Crystal, Symmetry, Functional, Ordinary refractive index at 589 nm
K3LiUNiCl10, P3, ML-r²SCAN+U shifted to the HSE06 gap, 1.72
ordered Cd0.25Hg1.75SO, I-42d, ML-r²SCAN shifted to the HSE06 gap, 2.70